cubic silver tantalate (AgTaO3) (space group Pm-3m, cubic) by ML-DFT-r2SCAN (remark: without LO-TO splitting) → highest zone-center phonon frequency 594 cm-1
Al35O3N33 (space group P3m1) by ML-r²SCANh (remark: without LO-TO splitting) → highest zone-center phonon frequency 879 cm-1
CoPa2SnO8 (space group Cmm2) by ML-r²SCAN+U (remark: without LO-TO splitting) → highest zone-center phonon frequency 744 cm-1
tetragonal ZrNiAs2 (space group P4/nmm, tetragonal) by ML-DFT-r2SCAN (remark: without LO-TO splitting) → highest zone-center phonon frequency 259 cm-1